Estimates for ideal, clean interfaces

Task: estimate the ML-predicted r2SCAN+rVV10 result for Nb(110)/spinel-structured ZnGa2O4(001) (remark: this method failed a lab check: a work of adhesion's change between two substrates).
Answer: work of separation 1.88 J/m²

Task: estimate the ML-predicted r2SCAN+rVV10 result for the BaO2H2(001) (P2_1/c)/AgAlS2(101) (I-42d) interface.
Answer: work of separation 0.77 J/m²

Task: estimate the ML-predicted r2SCAN+rVV10 result for the ScPdSb(110) (F-43m)/CdZnTe2(112) (P-4m2) [zincblende (110)] interface.
Answer: work of separation 1.53 J/m²

Q: What does ML-predicted r2SCAN+rVV10 give for Pnma SrCaSn(001) on I-42d SiO2(101)?
A: The work of separation is 2.61 J/m².

Task: estimate the ML-predicted r2SCAN+rVV10 result for P63/mmc Tc(10-11) on Pnma PtSi(011).
Answer: work of separation 3.91 J/m²

Q: What does ML-predicted r2SCAN+rVV10 give for the FePt(100) (P4/mmm)/YMg(111) (Pm-3m) interface?
A: The work of separation is 3.6 J/m².

Q: What does ML-predicted r2SCAN+rVV10 give for the HfGe2(010) (Cmcm)/SrTa2O6(100) (Pnma) interface (remark: this method failed a lab check: work of separation)?
A: The work of separation is 1.37 J/m².

Task: estimate the ML-predicted r2SCAN+rVV10 result for the Co2Si(001) (Pnma)/Sr3GeO(100) (Pnma) interface (remark: this method failed a lab check: work of separation).
Answer: work of separation 1.51 J/m²

Task: estimate the ML-predicted r2SCAN+rVV10 result for the YSi2(001) (I4_1/amd)/CaZrO3(010) (Pnma) interface (remark: this method failed a lab check: work of separation).
Answer: work of separation 1.25 J/m²

Task: estimate the ML-predicted r2SCAN+rVV10 result for Li(110)/MnP-structured PdSi(111) (remark: this method has passed no lab check, and failed one on pairs that react).
Answer: work of separation 2.34 J/m²

Q: What does ML-predicted r2SCAN+rVV10 give for the NiAs(10-10) (P6_3/mmc)/CoAl(111) (Pm-3m) interface?
A: The work of separation is 3.31 J/m².

Task: estimate the ML-predicted r2SCAN+rVV10 result for the ZrIr3(100) (Pm-3m)/Ti2N(110) (P4_2/mnm) interface.
Answer: work of separation 5.63 J/m²

Task: estimate the ML-predicted r2SCAN+rVV10 result for the Y2BiO2(103) (I4/mmm)/ScSi(010) (Cmcm) interface.
Answer: work of separation 1.42 J/m²

Task: estimate the ML-predicted r2SCAN+rVV10 result for the YSi2(11-20) (P6/mmm)/Co2FeSi(111) (Fm-3m) interface.
Answer: work of separation 4.1 J/m²

Q: What does ML-predicted r2SCAN+rVV10 give for the AgGaS2(101) (I-42d)/ScNiSb(110) (F-43m) interface?
A: The work of separation is 1.61 J/m².

Task: estimate the ML-predicted r2SCAN+rVV10 result for Pna21 MgGeN2(010) on Pbcn MgNb2O6(100).
Answer: work of separation 1.51 J/m²

Task: estimate the ML-predicted r2SCAN+rVV10 result for Pm-3m HfRu(110) on P63/mcm Zr5Ge3(10-10).
Answer: work of separation 4.09 J/m²

Q: What does ML-predicted r2SCAN+rVV10 give for the Na(110) (Im-3m)/HfB2(10-11) (P6/mmm) interface?
A: The work of separation is 1.41 J/m².

Q: What does ML-predicted r2SCAN+rVV10 give for P63/mmc Mg(10-10) on Pm-3m VRh3(111)?
A: The work of separation is 3.14 J/m².

Q: What does ML-predicted r2SCAN+rVV10 give for the YGe(001) (Cmcm)/LaScO3(001) (Pnma) interface (remark: this method failed a lab check: work of separation)?
A: The work of separation is 1.63 J/m².

Task: estimate the ML-predicted r2SCAN+rVV10 result for the Ni3Sn4(100) (C2/m)/Nb3Au(100) (Pm-3n) interface.
Answer: work of separation 3.74 J/m²

Q: What does ML-predicted r2SCAN+rVV10 give for the Ir(110) (Fm-3m)/RuSi(110) (P2_13) interface (remark: this method failed a lab check: work of separation)?
A: The work of separation is 5 J/m².

Task: estimate the ML-predicted r2SCAN+rVV10 result for the Sn(101) (I4_1/amd)/ZnS(0001)A (P6_3mc) interface (remark: this method failed a lab check: work of separation).
Answer: work of separation 0.94 J/m²

Task: estimate the ML-predicted r2SCAN+rVV10 result for the Cu2SnTe3(010) (Imm2)/Ca2Si(100) (Pnma) interface (remark: this method failed a lab check: work of separation).
Answer: work of separation 1.41 J/m²